{"formula": "BL MnAgP2S6", "xc": "ML-r2SCAN+rVV10", "remark": "this method failed a lab check", "work of adhesion [J m-2]": 0.25}
{"formula": "BL VI2", "xc": "ML-r2SCAN+rVV10", "remark": "this method failed a lab check", "work of adhesion [J m-2]": 0.21}